Neural-network predictions for known or invented materials (not calculations).

Calculations on the interface between Ni(111) and YAlO3(001) with ML-r2SCAN+rVV10 (remark: this method failed a lab check) yield a contact angle of 110 degrees.

With ML-r2SCAN+rVV10, we obtain for the interface between Cu(111) and baddeleyite-type ZrO2(111) (remark: this method failed a lab check) a contact angle of 119 degrees.